Estimates for ideal, clean interfaces

We ran estimated r²SCAN+rVV10 on Fm3̄m LaS(100) on P6̄2m SrAs(101̄0) (remark: this method failed a lab check: work of separation) and found that its work of separation per unit area is 1 J/m².
When Fm-3m K2Se(110) on Fm-3m SnTe(110) is calculated with estimated r²SCAN+rVV10, the work of separation per unit area is 0.5 J/m².
We ran estimated r²SCAN+rVV10 on Pnma Nb₂C(011) on P4/mmm FeNi(001) and found that its work of separation per unit area is 3.7 J/m².
When Pm3̄m FeRh(100) on F4̄3m InAs(100) is calculated with estimated r²SCAN+rVV10 (remark: this method failed a lab check: work of separation), the work of separation per unit area is 2.4 J/m².
When P6₃/mmc BN(0001) on Pnma Ca₂Si(100) is calculated with estimated r²SCAN+rVV10, the work of separation per unit area is 0.3 J/m².
When P6̄m2 MoC(101̄0) on F4̄3m ZrCoBi(100) is calculated with estimated r²SCAN+rVV10 (remark: this method failed a lab check: work of separation), the work of separation per unit area is 3.5 J/m².
We ran estimated r²SCAN+rVV10 on I4/mmm SrGa₄(112) on Fm3̄m NdTe(100) and found that its work of separation per unit area is 1.2 J/m².
We ran estimated r²SCAN+rVV10 on β-gallia-type Ga₂O₃(010) with a Zr(0001) overlayer (remark: this method failed a lab check: a work of adhesion's change between two substrates) and found that its interface separation energy is 4.2 J/m².
We ran estimated r²SCAN+rVV10 on P6₃/mmc TiSe(101̄0) on P6/mmm YbSi₂(112̄1) and found that its work of separation per unit area is 1.2 J/m².
We ran estimated r²SCAN+rVV10 on P6̄m2 WC(101̄1) on P4₁32 Mo₃Al₂C(110) and found that its work of separation per unit area is 4.3 J/m².
When Fm3̄m Cu(100) on Pm3̄n V₃Sn(100) is calculated with estimated r²SCAN+rVV10, the work of separation per unit area is 3.3 J/m².
When Fd3̄m ZrW₂(110) on I4̄2m V₃S(100) is calculated with estimated r²SCAN+rVV10, the work of separation per unit area is 4.8 J/m².
When Fd-3m ScNi2(100) on I-43d Cu15Si4(100) is calculated with estimated r²SCAN+rVV10, the work of separation per unit area is 3.9 J/m².
When Cmcm LaRh(001) on Ama2 Sr₂SnS₄(010) is calculated with estimated r²SCAN+rVV10 (remark: this method failed a lab check: work of separation), the work of separation per unit area is 1.7 J/m².
We ran estimated r²SCAN+rVV10 on Pnma ZrPtGe(100) on P6₃/mmc NiSb(101̄0) and found that its work of separation per unit area is 3.2 J/m².
When Fm3̄m VN(100) on P4₂/mnm CrO₂(100) is calculated with estimated r²SCAN+rVV10, the work of separation per unit area is 2.3 J/m².